Machine-learning estimates, not calculations

We ran ML-predicted HSE06 hybrid DFT on gallium incorporated on the silicon sublattice complexed with the chromium interstitial in 4H-SiC (P63mc) and found that its E_b (Ga_{Si} (q = -1) + Cr_{i} (q = 0) ⇌ (Ga_{Si}-Cr_{i}) (q = -1), energy cost of separating the pair) is 0.21 eV.

We ran estimated HSE06 hybrid DFT on the nitrogen interstitial complexed with the sodium interstitial in monoclinic HfO2 (P21/c) and found that its E_b (N_{i} (q = -3) + Na_{i} (q = +1) ⇌ (N_{i}-Na_{i}) (q = -2), energy cost of separating the pair) is 1.17 eV.

We ran ML-estimated HSE06 hybrid DFT on beryllium incorporated on the zirconium sublattice complexed with lanthanum incorporated on the zirconium sublattice in baddeleyite (ZrO2) and found that its E_b (Be_{Zr} (q = +1) + La_{Zr} (q = 0) ⇌ (Be_{Zr}-La_{Zr}) (q = +1), energy cost of separating the pair) is 1.69 eV.

We ran estimated HSE06 hybrid DFT on the fluorine interstitial complexed with the lithium interstitial in diamond cubic Si (Fd-3m) and found that its E_b (F_{i} (q = -1) + Li_{i} (q = +1) ⇌ (F_{i}-Li_{i}) (q = 0), energy cost of separating the pair) is 0.89 eV.

We ran ML-estimated HSE06 hybrid DFT on beryllium incorporated on the aluminum sublattice complexed with the hydrogen interstitial in rhombohedral LaAlO3 (R-3c) and found that its E_b (Be_{Al} (q = +1) + H_{i} (q = +1) ⇌ (Be_{Al}-H_{i}) (q = +2), energy cost of separating the pair) is 0.51 eV.

We ran ML-HSE06 hybrid DFT on interstitial Ni next to interstitial vanadium (V, which isn't a vacancy) in HfSiO4 (I41/amd) (remark: shallow levels aren't counted) and found that its ε(0/-1) − E_v is 5.74 eV.

We ran ML-HSE06 hybrid DFT on fluorine incorporated on the sulfur sublattice complexed with indium incorporated on the molybdenum sublattice in molybdenite (MoS2) (P63/mmc) and found that its E_b (F_{S} (q = 0) + In_{Mo} (q = -2) ⇌ (F_{S}-In_{Mo}) (q = -2), energy cost of separating the pair) is 0.92 eV.

When silicon incorporated on the aluminum sublattice complexed with titanium incorporated on the aluminum sublattice in theta-Al2O3 is calculated with estimated HSE06 hybrid DFT, the E_b (Si_{Al} (q = +1) + Ti_{Al} (q = 0) ⇌ (Si_{Al}-Ti_{Al}) (q = +1), energy cost of separating the pair) is 0.11 eV.

When carbon incorporated on the silicon sublattice complexed with lutetium incorporated on the silicon sublattice in beta-Si3N4 is calculated with surrogate HSE06 hybrid DFT (remark: shallow levels aren't counted), the E_c − ε(-1/-2) is 1.32 eV.

When fluorine incorporated on the sulfur sublattice complexed with rhenium incorporated on the tungsten sublattice in tungstenite (WS2) (P63/mmc) is calculated with ML-predicted HSE06 hybrid DFT, the E_b (neutral pair from neutral constituents, energy cost of separating the pair) is 0.57 eV.

When carbon incorporated on the oxygen sublattice complexed with a native oxygen interstitial in quartz-type GeO2 is calculated with estimated HSE06 hybrid DFT (remark: shallow levels aren't counted), the ε(-1/-2) − E_v is 5.25 eV.

We ran ML-HSE06 hybrid DFT on nitrogen incorporated on the oxygen sublattice complexed with the fluorine interstitial in wurtzite ZnO (remark: shallow levels aren't counted) and found that its ε(+2/+1) − E_v is 0.79 eV.

We ran ML-HSE06 hybrid DFT on germanium incorporated on the gallium sublattice complexed with a native gallium interstitial in monoclinic Ga2O3 (remark: shallow levels aren't counted) and found that its E_c − ε(+4/+2) is 1.07 eV.

We ran estimated HSE06 hybrid DFT on chlorine incorporated on the nitrogen sublattice complexed with the lithium interstitial in c-BN (remark: shallow levels aren't counted) and found that its E_c − ε(+3/+1) is 2.57 eV.

When La on Sr's site next to Zn on Sr's site in tetragonal SrTiO3 (I4/mcm) is calculated with ML-HSE06 hybrid DFT (remark: shallow levels aren't counted), the ε(+1/-1) − E_v is 3.3 eV.

When chlorine at a substitutional site complexed with sulfur at a substitutional site in diamond (C) is calculated with ML-predicted HSE06 hybrid DFT, the E_b (neutral pair from neutral constituents, energy cost of separating the pair) is 4.03 eV.